Predictions of a model fitted to DFT for materials that may not exist (not simulated directly).

Q: What does ML-DFT (r2SCAN) give for monoclinic Ag8 Au2 Si1 [C2/m]?
A: The imaginary part of the dielectric function at 633 nm is 9.5.

Q: What does ML-DFT (r2SCAN) give for hexagonal Ca1 Ga4 Mg1 [P-6m2]?
A: The imaginary part of the dielectric function at 633 nm is 43.7.

Task: estimate the ML-DFT (r2SCAN) result for tetragonal Nb3 Ni2 Ti1 [P4/mmm].
Answer: imaginary part of the dielectric function at 633 nm 23.3

Task: estimate the ML-DFT (r2SCAN) result for SrZrIr6Au [P-3m1].
Answer: imaginary part of the dielectric function at 633 nm 30.5